Output of a DFT surrogate for possibly hypothetical materials (not calculations):

[ML-r²SCAN+rVV10] 90.7HfO2·5.5Nb2O5·3.8Al2O3 glass (remark: a learned potential made the glass): formation energy = -3.6 eV per atom
[ML-HSE06] 27.2Al2O3·26.4La2O3·40SiO2·6.4Ta2O5 glass (remark: a learned potential made the glass): estimated bandgap with tail states = 5.5 eV
[ML-r2SCAN] BaZn2N2 (space group P21/m): effective hole mass = 1.0 m0
[ML-HSE06+D3] Se26H22O2F6S16 (space group P-1): estimated E_gap = 2.2 eV
[ML-r²SCAN+rVV10] rock salt-type NaF(001)/TiAl(101) interface (remark: this method failed a lab check): interfacial work of separation = 0.4 J/m^2
[ML-GW (G0W0@r²SCAN)] LaVO4 (space group P21/c): estimated E_gap = 5.9 eV
[ML-r²SCAN+rVV10] two-layer Nb3IrS8 (remark: this method failed a lab check): work of adhesion = 0.35 J/m^2
[ML-r²SCAN+rVV10] tetragonal SrWO4(101)/tetragonal TeO2(100) interface, lattice match 2 (remark: this method failed a lab check): interfacial work of separation = 0.7 J/m^2
[ML-r2SCAN] Ag15Ge6Te38Se41 glass (remark: a learned potential made the glass): static dielectric constant = 27
[ML-r²SCAN with hybrid band edges] amorphous Hf0.8Nb0.2O1.8N0.2 on SiGe3 (remark: a learned potential made the glass; this method failed a lab check): conduction-edge offset (insulator relative to the semiconductor) = 1.4 eV
[ML-RPBE] U2Ru6Au5Ge4 (space group P-4m2), (001) surface: hydrogen adsorption energy calculated with the RPBE functional = 0.1 eV
[ML-DD-RSH-CAM] Cu2CdGeTeSe3 (space group Cm), nitrogen replacing tellurium (N_{Te}) (remark: further charges may be stable): (0/-1) CTL above the VBM = 0.1 eV